# Surrogate-model predictions for possibly hypothetical materials (not first-principles results)

compound; space group; system; functional; remark; result
Al2MgO6Sn; R-3; Al vacancy; ML-HSE06; further charges may be stable; (0/+) donor level above the valence band 1.60 eV
crystalline NbZrC2 on amorphous Al2O3; -; -; ML-r²SCAN; a learned potential made the glass; unrelaxed work of adhesion 1.32 J m-2